Approximate values from a learned model for real and hypothetical materials.

Calculations on Bi and In on each other's sites in BiIn2O5 (space group P1) (charge: 0) with ML-DFT-r2SCAN yield an energy to exchange two nearby atoms of 0.49 eV.
Calculations on amorphous 50Ta₂O₅·35.2Al₂O₃·14.8TiO₂ with an ML model of a learned potential yield a density of 5.49 g/cm³.
With ML-r2SCAN+rVV10, we obtain for amorphous 44.4Bi₂O₃·26.5Ta₂O₅·22.2SiO₂·6.8BaO (remark: a learned potential made the glass) a Young's modulus of 60 GPa.
With ML-DFT-HSE06, we obtain for an As interstitial in strontium arsenide Sr₃As₂ (space group Cmcm, No. 63) (remark: further charges may be stable) a transition level above valence band (+1/0) of 0.47 eV.
With ML-r2SCAN+rVV10, we obtain for Ga as a dilute alloying solute in Bi (space group P6₃/mmc, No. 194) a heat of solution from its element of 0.55 eV.
Calculations on the (210) surface of VFe3C (space group Pm-3m) with ML-DFT-r2SCAN yield a work function of 4.22 eV.
With ML-DFT-r2SCAN, we obtain for a neutral O vacancy in Cu₂(NO₄)F (space group C2/c, No. 15) (oxygen-rich environment) a defect formation energy of 1.35 eV.
With ML-HSE06 + spin-orbit coupling, we obtain for In0.3125Ga0.6875N/In0.25Al0.75N on GaN(0001) (remark: this method failed a lab check) a hole barrier from the first layer into the second of 0.51 eV.
With ML-DFT-r2SCAN, we obtain for a (113̄)-oriented surface of Cd₆Ge₆SbAs₂P₉ (space group C2/m, No. 12) a surface energy of 0.62 J/m2.
With ML-r2SCAN+rVV10, we obtain for the bismuth magnesium telluride Bi₂MgTe₄ (space group R3̄m, No. 166) a predicted band gap of 1.00 eV.
With ML-r2SCAN+rVV10, we obtain for LiBr (110) [Fm3̄m]/WO₃ (001) [P4/nmm] (remark: this method failed a lab check) a work of separation of 0.36 J/m².
Calculations on amorphous Mn90Hf10 oxide with ML-r2SCAN+rVV10 (remark: a learned potential made the glass) yield a Young's modulus of 54 GPa.
Calculations on Sr2Y3Hf2ScP8 (space group Cm) with ML-DFT-HSE06 yield a predicted band gap of 0.00 eV.
With ML-r2SCAN+rVV10, we obtain for amorphous Al47Ba40Sn13 oxide (remark: a learned potential made the glass) a density of 4.57 g/cm³.
Calculations on BaAu2Al2 (space group P3212) with ML-DFT-r2SCAN yield a bulk modulus of 71 GPa.
With ML-r2SCAN+rVV10, we obtain for Pd₂Si (101̄0) [P6̄2m]/InGaO₃ (0001) [P6₃/mmc] (remark: this method failed a lab check) a work of separation of 1.75 J/m².
With an ML model of a dielectric-dependent hybrid + spin-orbit coupling, we obtain for a Sr₀.₅Pb₀.₅HfO₃/LaSc₀.₇₅Y₀.₂₅O₃ heterostructure grown on KTaO₃(001) (remark: this method failed a lab check) a hole barrier from the first layer into the second of 0.67 eV.
With ML-r2SCAN with HSE06's shift, we obtain for amorphous 70ZnO·21GeO₂·9WO₃ (remark: a learned potential made the glass; this method failed a lab check) a predicted Tauc gap of 3.37 eV.
Calculations on KOsONCl₅ (space group P2₁/m, No. 11) with ML-DFT-r2SCAN yield a static permittivity of 6.33.
Calculations on a (001)-oriented surface of La₃Hf₂P₂N₄ (space group I4/mmm, No. 139) with ML-BEEF-vdW, on RPBE's structures yield an adsorption energy of Cl by BEEF-vdW of -1.04 eV.
With ML-DFT-r2SCAN, we obtain for Ni as a dilute alloying solute in Ga (space group Pm3̄n, No. 223) a heat of solution from its element of -0.38 eV.
Calculations on single-layer h-BN on a NiAl (110) electrode with ML-r2SCAN+rVV10 with HSE06 band edges (remark: this method failed a lab check) yield an electron barrier of 3.43 eV.
Calculations on the barium tin scandium oxide BaSnSc₂O₆ (space group P6̄, No. 174) with ML-DFT-r2SCAN yield a static permittivity of 14.9.
Calculations on a (001)-oriented surface of Ba-La-Au compound Ba₂LaAu₂ (space group C2/m, No. 12) with ML-DFT-r2SCAN yield a work function of 2.34 eV.